Output of a DFT surrogate for materials that may not exist (not simulated directly).

bcc V (110)/cubic TaIr₃ (110) | ML-r²SCAN+rVV10 (remark: this method failed a lab check) | interface separation energy: 6.2 J/m²
orthorhombic FeSe₂ (101)/half-Heusler HoAuSn (110) | ML-r²SCAN+rVV10 (remark: this method failed a lab check) | interface separation energy: 1.7 J/m²
Fd-3m ZnGa2O4(100) on P213 CoSi(110) | ML-r²SCAN+rVV10 (remark: this method failed a lab check) | interface separation energy: 2.4 J/m²
P-31m Ta2N(10-10) on Pmmn Cu3Sn(100) | ML-r²SCAN+rVV10 (remark: this method failed a lab check) | interface separation energy: 3.0 J/m²
R-3 Mo3Te4(01-12) on Pm-3m HoTl(110) | ML-r²SCAN+rVV10 (remark: this method failed a lab check) | interface separation energy: 1.4 J/m²
trigonal BiPO₄ (101̄0)/Sc₂O₂Se (0001) (P6₃/mmc) | ML-r²SCAN+rVV10 (remark: this method failed a lab check) | interface separation energy: 0.6 J/m²
orthorhombic Ca₃GeO (110)/trigonal SrMg₂As₂ (101̄1) | ML-r²SCAN+rVV10 (remark: this method failed a lab check) | interface separation energy: 0.9 J/m²
L12 ScRh₃ (100)/hexagonal Ru (101̄1), lattice match 3 | ML-r²SCAN+rVV10 (remark: this method failed a lab check) | interface separation energy: 5.5 J/m²
trigonal Zr₅Te₆ (112̄0)/tetragonal SnO₂ (100), lattice match 2 | ML-r²SCAN+rVV10 (remark: this method failed a lab check) | interface separation energy: 2.1 J/m²
C2/m TaAs2(10-1) on Fd-3m LaNi2(110) | ML-r²SCAN+rVV10 (remark: this method failed a lab check) | interface separation energy: 2.5 J/m²
Pnma AlO2H(100) on P21/c La2Si2O7(001) | ML-r²SCAN+rVV10 (remark: this method failed a lab check) | interface separation energy: 1.0 J/m²
anti-Ruddlesden-Popper Ca₄P₂O (001)/tetragonal CuInS₂ (110) | ML-r²SCAN+rVV10 (remark: this method failed a lab check) | interface separation energy: 1.0 J/m²
cubic SrO (100)/tetragonal W₅Si₃ (100) | ML-r²SCAN+rVV10 (remark: this method failed a lab check) | interface separation energy: 1.4 J/m²
R-3m RbTbSe2(10-14) on Fd-3m Ca2Nb2O7(110), fit 2 | ML-r²SCAN+rVV10 (remark: this method failed a lab check) | interface separation energy: 0.7 J/m²
hexagonal Ru₂B₃ (101̄2)/cubic Si (110), lattice match 4 | ML-r²SCAN+rVV10 (remark: this method failed a lab check) | interface separation energy: 3.4 J/m²
tetragonal K₂MgH₄ (001)/rhombohedral B₁₃C₂ (011̄2) | ML-r²SCAN+rVV10 (remark: this method failed a lab check) | interface separation energy: 1.5 J/m²
cubic RbBr (110)/zinc-blende ZnTe (110) | ML-r²SCAN+rVV10 (remark: this method failed a lab check) | interface separation energy: 0.3 J/m²
cubic SiC₂N₄ (110)/antifluorite K₂S (110), lattice match 2 | ML-r²SCAN+rVV10 (remark: this method failed a lab check) | interface separation energy: 0.5 J/m²
rhombohedral LiPb (112̄0)/tetragonal SrS₂ (001) | ML-r²SCAN+rVV10 (remark: this method failed a lab check) | interface separation energy: 1.7 J/m²
F-43m BeSe(110) on Pna21 BiInO3(110) | ML-r²SCAN+rVV10 (remark: this method failed a lab check) | interface separation energy: 1.3 J/m²
monoclinic PrCuS₂ (001)/hexagonal BeO (101̄0) | ML-r²SCAN+rVV10 (remark: this method failed a lab check) | interface separation energy: 0.6 J/m²
orthorhombic CrSBr (001)/tetragonal SnO₂ (110) | ML-r²SCAN+rVV10 (remark: this method failed a lab check) | interface separation energy: 0.3 J/m²
α-SeO₂ (100)/hexagonal AlN (112̄0) | ML-r²SCAN+rVV10 (remark: this method failed a lab check) | interface separation energy: 1.0 J/m²
cubic RuAl (110)/cubic KTaO₃ (110) | ML-r²SCAN+rVV10 (remark: this method failed a lab check) | interface separation energy: 1.4 J/m²